At the ML-r²SCAN level, amorphous SiO2/HfO2 with an oxide layer of 50% Ga and 50% Mo (remark: a learned potential made the glass; this method failed a lab check; the HfO2 is largely crystalline) shows a threshold shift of -0.018 V.
At the ML-r²SCAN level, the a-SiO₂/a-HfO₂ interface with Sr–Cs oxide interlayer (cation ratio 75:25) (remark: a learned potential made the glass; this method failed a lab check; the HfO2 is largely crystalline) shows a threshold shift of -1.440 V.
At the ML-r²SCAN level, amorphous SiO₂/HfO₂ with a dipole layer of Th oxide (remark: a learned potential made the glass; this method failed a lab check; the HfO2 is largely crystalline) shows a threshold shift of -0.413 V.
According to ML-r²SCAN, amorphous SiO2/HfO2 with an oxide layer of 50% Gd and 50% Mg (remark: a learned potential made the glass; this method failed a lab check; the HfO2 is largely crystalline) has a threshold shift of -0.408 V.